Approximate values from a learned model for real and hypothetical materials (not first-principles results):

Within ML-r2SCAN, CsLiEu2O4 (Cmcm) is found to have a predicted band gap of 0.2 eV.
Within ML-r2SCAN, a film of Nb3Mg on a-HfSiO4 (remark: a learned potential made the glass; this method failed a lab check) is found to have an effective work function of 3.8 eV.